Surrogate-model predictions

| Compound | Space group | Case | Theory | Remark | Result |
|---|---|---|---|---|---|
| fluorite-type calcium fluoride | - | vacancy-assisted diffusion of substitutional nitrogen on fluorine sites, q = +1 | ML-estimated hybrid DFT (HSE06) | - | migration barrier 1.3 eV |
| beta-Ga2O3 | C2/m | Cd on Ga's site next to interstitial Fe | ML-predicted hybrid DFT (HSE06) | - | binding energy of the complex ((Cd$_{\mathrm{Ga}}$-Fe$_{\mathrm{i}}$)$^{1+}$ from Cd$_{\mathrm{Ga}}^{1-}$ + Fe$_{\mathrm{i}}^{2+}$, positive if bound) 1.11 eV |
| monoclinic zirconia | P2$_1$/c, no. 14 | (Li$_{\mathrm{Zr}}$–C$_{\mathrm{i}}$) defect complex | surrogate hybrid DFT (HSE06) | shallow levels aren't counted | (1-/1+) CTL above the VBM 3.6 eV |
| ceria (CeO$_2$) | - | (C$_{\mathrm{Ce}}$–La$_{\mathrm{Ce}}$) defect complex | ML-estimated hybrid DFT (HSE06) | - | binding energy of the complex ((C$_{\mathrm{Ce}}$-La$_{\mathrm{Ce}}$)$^{3+}$ from C$_{\mathrm{Ce}}^{3+}$ + La$_{\mathrm{Ce}}^{0}$, positive if bound) 1.06 eV |
| wurtzite aluminum nitride | P6$_3$mc, no. 186 | (Mn$_{\mathrm{Al}}$–Zn$_{\mathrm{Al}}$) defect complex | ML-predicted hybrid DFT (HSE06) | shallow levels aren't counted | acceptor ionization energy (1-/0) 1.85 eV |
| α-alumina | R-3c, no. 167 | (C$_{\mathrm{i}}$–Li$_{\mathrm{i}}$) defect complex | estimated hybrid DFT (HSE06) | - | binding energy of the complex ((C$_{\mathrm{i}}$-Li$_{\mathrm{i}}$)$^{2+}$ from C$_{\mathrm{i}}^{1+}$ + Li$_{\mathrm{i}}^{1+}$, positive if bound) -0.09 eV |
| monoclinic hafnium oxide | - | (Y$_{\mathrm{Hf}}$–Ni$_{\mathrm{i}}$) defect complex | ML-predicted hybrid DFT (HSE06) | shallow levels aren't counted | acceptor ionization energy (1-/0) 3.54 eV |
| bixbyite scandium oxide | - | arsenic diffusing interstitially, q = -1 | estimated DFT (r2SCAN) | - | migration barrier 1.27 eV |
| hexagonal gallium nitride | - | (Be$_{\mathrm{i}}$–Li$_{\mathrm{i}}$) defect complex | ML-hybrid DFT (HSE06) | shallow levels aren't counted | (1+/3+) CTL above the VBM 2.88 eV |
| hexagonal lanthanum oxide | - | vacancy-assisted diffusion of substitutional tantalum on lanthanum sites, q = -1 | ML-hybrid DFT (HSE06) | - | migration barrier 2.05 eV |
| alpha-quartz silica | P3$_2$21, no. 154 | (Na$_{\mathrm{Si}}$–Zr$_{\mathrm{Si}}$) defect complex | estimated hybrid DFT (HSE06) | shallow levels aren't counted | (2-/1-) CTL above the VBM 3.97 eV |
| zircon-type hafnium silicate | - | vacancy-assisted diffusion of substitutional carbon on oxygen sites, q = +2 | ML-estimated hybrid DFT (HSE06) | - | migration barrier 2.5 eV |